Machine-learning estimates, not calculations

## 2H-WSe2 (P63/mmc), Re on W's site next to Sc on W's site
surrogate HSE06 results
remark: shallow levels aren't counted
(0/−) defect level above the top of the valence band: 0.24 eV

## alpha-stannous oxide, P–Sb defect pair (PSn–SbSn)
ML-HSE06 results
remark: shallow levels aren't counted
(2+/0) defect level above the top of the valence band: 0.27 eV

## m-zirconium oxide, Cl–Mn defect pair (ClO–MnZr)
ML-HSE06 results
E_bind (Cl_{O}^0 + Mn_{Zr}^2- → (Cl_{O}–Mn_{Zr})^2-, > 0 is attractive): 1.24 eV

## monoclinic hafnium dioxide (P2_1/c), Y–N defect pair (Y_{Hf}–N_{i})
ML-predicted HSE06 results
E_bind (Y_{Hf}^- + N_{i}^- → (Y_{Hf}–N_{i})^2-, > 0 is attractive): -0.04 eV

## elemental silicon-I, Li–Na defect pair (Li_{Si}–Na_{i})
estimated HSE06 results
remark: shallow levels aren't counted
(+/0) defect level above the top of the valence band: 0.04 eV

## indium(III) phosphide (F-43m), diffusion of the Al_{In}-V_{In} complex, zinc-blende, triply negative
ML-r²SCAN results
migration barrier: 2.26 eV

## 4H-SiC (P63mc), Pt on Si's site next to Si on C's site
estimated HSE06 results
E_bind (Pt_{Si}^3- + Si_{C}^0 → (Pt_{Si}–Si_{C})^3-, > 0 is attractive): 0.73 eV

## ordered Hf0.5Zr0.5O2 (Pc), Ca–P defect pair (CaHf–PO), atomically ordered alloy
ML-estimated HSE06 results
E_bind (Ca_{Hf}^2- + P_{O}^3+ → (Ca_{Hf}–P_{O})^+, > 0 is attractive): 1.59 eV

## alpha-quartz SiO2 (P3221), Li on Si's site next to interstitial K
ML-predicted HSE06 results
E_bind (Li_{Si}^3- + K_{i}^+ → (Li_{Si}–K_{i})^2-, > 0 is attractive): 3.51 eV

## hexagonal gallium(III) nitride, C–Ta defect pair (CN–TaGa)
surrogate HSE06 results
E_bind (EF at the VBM, > 0 is attractive): 0.3 eV

## cubic diamond (carbon), Be–Cu defect pair (Be_{C}–Cu_{i})
ML-estimated HSE06 results
remark: shallow levels aren't counted
(+/0) defect level above the top of the valence band: 0.56 eV

## zinc blende gallium(III) phosphide, vacancy–Cu defect pair (V_{P}–Cu_{i})
ML-estimated HSE06 results
E_bind (V_{P}^- + Cu_{i}^- → (V_{P}–Cu_{i})^2-, > 0 is attractive): 1.91 eV

## hexagonal boron nitride, Sc–Si defect pair (ScB–SiB)
ML-HSE06 results
E_bind (EF at the VBM, > 0 is attractive): 0.18 eV

## zirconium mononitride (Fm-3m), diffusion of the Zn_{Zr}-V_{Zr} complex, rock-salt
surrogate r²SCAN results
migration barrier: 3.45 eV

## lanthanum aluminum oxide (R-3c), As hopping between interstitial positions, rhombohedral, singly negative
estimated r²SCAN results
migration barrier: 0.99 eV

## α-Al2O3 (R-3c), Hf on Al's site next to P on O's site
estimated HSE06 results
E_bind (Hf_{Al}^+ + P_{O}^5+ → (Hf_{Al}–P_{O})^6+, > 0 is attractive): -1.5 eV

## Si2N2O (Cmc21), Re migration by the interstitial mechanism, orthorhombic, charge 0
ML-predicted r²SCAN results
migration barrier: 0.89 eV

## Si3N4 (P63/m), Sb migration by the interstitial mechanism, β-phase, charge +1
ML-estimated r²SCAN results
migration barrier: 0.1 eV

## MgO (Fm-3m), B migration by the vacancy mechanism, rock-salt, on Mg's site, paired with a vacancy of Mg, charge -1
ML-estimated r²SCAN results
migration barrier: 2.15 eV

## calcium difluoride (Fm-3m), diffusion of the S_{F}-V_{F} complex, fluorite-type, net charge 0
surrogate r²SCAN results
migration barrier: 1.76 eV

## zinc blende ZnS, Se–vacancy defect pair (SeS–VZn)
ML-predicted HSE06 results
E_bind (Se_{S}^+ + V_{Zn}^+ → (Se_{S}–V_{Zn})^2+, > 0 is attractive): 1.06 eV

## wurtzite aluminium nitride (P6_3mc), Ge–K defect pair (Ge_{Al}–K_{i})
surrogate HSE06 results
remark: shallow levels aren't counted
(−/2−) defect level above the top of the valence band: 5.5 eV

## 2H-WS2 (P63/mmc), Ga on W's site next to Sc on W's site
ML-estimated HSE06 results
remark: shallow levels aren't counted
(3−/4−) defect level above the top of the valence band: 1.46 eV

## cubic gallium(III) arsenide, Si–Cr defect pair (Si_{As}–Cr_{i})
ML-predicted HSE06 results
E_bind (EF at midgap, > 0 is attractive): 0.56 eV